| Compound | Functional | Remark | Estimated Tauc gap [eV] |
|---|---|---|---|
| melt-quenched amorphous Ga57Ge20Te23 (at.%) | ML-r²SCAN with HSE06's shift | a learned potential made the glass; this method failed a lab check | 0.63 |
| melt-quenched amorphous Se75S25 | ML-r²SCAN with HSE06's shift | a learned potential made the glass; this method failed a lab check | 1.65 |
| amorphous Si65Ca35 oxynitride with 17% N | ML-r²SCAN with HSE06's shift | a learned potential made the glass; this method failed a lab check | 5.70 |
| melt-quenched amorphous Sb72Te17S11 (at.%) | ML-r²SCAN with HSE06's shift | a learned potential made the glass; this method failed a lab check | 0.31 |
| melt-quenched amorphous (B2O3)0.464(MgO)0.4(P2O5)0.136 | ML-r²SCAN with HSE06's shift | a learned potential made the glass; this method failed a lab check | 7.34 |
| melt-quenched amorphous (SiO2)0.571(B2O3)0.257(Al2O3)0.171 | ML-r²SCAN with HSE06's shift | a learned potential made the glass; this method failed a lab check | 7.19 |
| melt-quenched amorphous Ge23P7Te70 (at.%) | ML-r²SCAN with HSE06's shift | a learned potential made the glass; this method failed a lab check | 0.55 |
| melt-quenched amorphous (SnO2)0.531(P2O5)0.265(Al2O3)0.095(ZnO)0.109 | ML-r²SCAN with HSE06's shift | a learned potential made the glass; this method failed a lab check | 3.86 |
| amorphous Ti67Al26Fe7 oxide | ML-r²SCAN with HSE06's shift | a learned potential made the glass; this method failed a lab check | 4.03 |
| melt-quenched amorphous B0.6Si0.4O0.73N0.65 | ML-r²SCAN with HSE06's shift | a learned potential made the glass; this method failed a lab check | 4.95 |
| a-Bi60Zr29Si11 (at.%) | ML-r²SCAN with HSE06's shift | a learned potential made the glass; this method failed a lab check | 1.50 |
| melt-quenched amorphous GaO1.39N0.07 | ML-r²SCAN with HSE06's shift | a learned potential made the glass; this method failed a lab check | 3.23 |
| melt-quenched amorphous Hf0.6Sc0.4O1.02N0.52 | ML-r²SCAN with HSE06's shift | a learned potential made the glass; this method failed a lab check | 3.54 |
| melt-quenched amorphous (Y2O3)0.49(Ta2O5)0.39(Al2O3)0.12 | ML-r²SCAN with HSE06's shift | a learned potential made the glass; this method failed a lab check | 5.04 |
| amorphous Ni57Nb43 oxide | ML-r²SCAN with HSE06's shift | a learned potential made the glass; this method failed a lab check | 4.05 |
| melt-quenched amorphous (TiO2)0.845(Ta2O5)0.07(HfO2)0.086 | ML-r²SCAN with HSE06's shift | a learned potential made the glass; this method failed a lab check | 4.07 |